Estimates, from a fitted model

# ML-estimated volume per atom [Å³]; ML-estimated bulk modulus K [GPa]; ML-estimated formation enthalpy [eV/atom]; ML-estimated melting point [K]; ML-estimated room-temperature thermal conductivity [W/m·K]
Br12FeH10KN10 (C2/c, #15) is 19.04 11.4 -0.29 391 1.3
InSSr5 is 38.2 24.7 -0.8 1167 0.62
P-3m1 AlYCl is 23.5 47.9 -1.5 1328 5.3
Ce3Te is 30.8 41.2 -0.9 1619 4.2
F7NiRu is 12.68 28.4 -2.0 769 2.5
Ge3MnO18Rb14S2 is 19.82 37.1 -2.0 1072 0.9
Ge3O10Sc2Sr is 12.99 120 -2.8 1724 2.7
RuSi0.51Ge0.49 (P213, #198) is 13.44 195 -0.51 1873 6.8